Estimates, from a fitted model

# ML-estimated room-temperature thermal conductivity [W/(m K)]
OSbSe2Sm, 1.46
BiDyO3, 1.49
MnHg3S3O12, 1.43
Cu3WS3.9Se0.1, 4.36
Ti4CsTe8, 0.69
Nb3SF19, 0.95
CsEuO11W3, 2.61
Cd0.27Mn0.73O, 4.81